Surrogate-model predictions

| Compound | Case | Functional | Remark | Transition level above valence band (+1/-1) [eV] |
|---|---|---|---|---|
| monoclinic HfO<sub>2</sub> | beryllium-tantalum pair (BeHf–TaHf) | ML-predicted HSE06 | shallow levels aren't counted | 1.18 |